Compound	Symmetry	Case	Method	Remark	Result
MgCdSe2	P3m1	Tc incorporated on the Mg sublattice	ML-HSE06 hybrid DFT	further charges may be stable	E(+1/0) - E_VBM 1.25 eV
Zn7In8Fe8SnO32	Fmm2	-	ML-r2SCAN meta-GGA	-	r2SCAN electronic dielectric constant 5.23
Ti8C	P-42m	(100) surface	ML-r2SCAN meta-GGA	-	work function φ 3.77 eV
Li2RhZn2	I4/mmm	-	ML-GGA-PBEsol	-	electron-phonon resistivity at 300 K 8.5 μΩ cm